Neural-network predictions for known or invented materials (not simulated directly)

With ML-r²SCAN+rVV10, we obtain for TaMgLiO3 (Cm) a shear modulus G of 110 GPa.
With ML-r2SCAN meta-GGA, we obtain for Ni3CoY2Li2Ge4 (R3m) a shear modulus G of 55 GPa.
With ML-r2SCAN meta-GGA, we obtain for In4Pd7Pa3 (C2/m) a shear modulus G of 33.9 GPa.
Calculations on Au4Pd10CuFe3 (C2221) with ML-r2SCAN meta-GGA yield a shear modulus G of 51 GPa.
Calculations on SrCaRuH6 (F-43m) with ML-r2SCAN meta-GGA yield a shear modulus G of 38.3 GPa.
Calculations on Ni8In2Sb (Cmmm) with ML-r2SCAN meta-GGA yield a shear modulus G of 63 GPa.
Calculations on Sn3Rh (Imm2) with ML-r2SCAN meta-GGA yield a shear modulus G of 37.4 GPa.
Calculations on AlAu2Ba6 (Fmmm) with ML-r²SCAN+rVV10 yield a shear modulus G of 9.3 GPa.
With ML-r²SCAN+D4, we obtain for NbTa3Br6Cl2O6 (C2/c) a shear modulus G of 16.0 GPa.
With ML-DFT (PBEsol), we obtain for Y7Co4InGe12 (P4/m) a shear modulus G of 58 GPa.
Calculations on ThAl2BeN4 (I-42m) with ML-r2SCAN meta-GGA yield a shear modulus G of 80 GPa.
Calculations on Rh6Ir9FeMgNa (C2) with ML-DFT (PBEsol) yield a shear modulus G of 133 GPa.